According to ML-r2SCAN+rVV10, CsYTe2 in R-3m has a hole effective mass of 0.55 m0.

At the ML-r2SCAN+U level, Ba₇Ca₂Mn₅O₂₀ in R3̄m shows a hole effective mass of 9.3 m0.

According to ML-r2SCAN+rVV10, SrSn₂I₃Br₃ in P4/ncc has a hole effective mass of 0.68 m0.

At the ML-r2SCAN+U+rVV10 level, SbF₄ in Pnnm shows a hole effective mass of 3.3 m0.

According to ML-r2SCAN+rVV10, Sb(BO₃)(TeO₃) in P3 has a hole effective mass of 1.95 m0.

According to ML-r2SCAN+rVV10, BaAg₂PuCl₈ in Pbcm has a hole effective mass of 3.10 m0.

At the ML-DFT-r2SCAN level, Al₄Zr₃O₁₂ in P4/nbm shows a hole effective mass of 3.08 m0.

At the ML-r2SCAN+U+rVV10 level, Li₃URuF₁₀ in Pbca shows a hole effective mass of 32 m0.

At the ML-DFT-r2SCAN level, Na₂Nb₄O₁₁ in R3c shows a hole effective mass of 4.2 m0.

According to ML-r2SCAN+rVV10, Te₅H₆OSe in P2₁/c has a hole effective mass of 0.81 m0.

According to ML-r2SCAN+rVV10, C₁₄H₁₄O₂Se₂ in P1̄ has a hole effective mass of 4.1 m0.

At the ML-r2SCAN+rVV10 level, KLiGaBi in R3m shows a hole effective mass of 0.304 m0.

At the ML-r2SCAN+U level, In₃FeO₆ in P3̄m1 shows a hole effective mass of 4.3 m0.

At the ML-r2SCAN+rVV10 level, (C10H10N2Ir)(PF6) in C2/m shows a hole effective mass of 5.8 m0.

At the ML-r2SCAN+U level, NaMnP2O7 in C2 shows a hole effective mass of 3.9 m0.

According to ML-r2SCAN+rVV10, Na₃LiMg₆In₄Hg₂Te₁₆ in I4̄2m has a hole effective mass of 1.02 m0.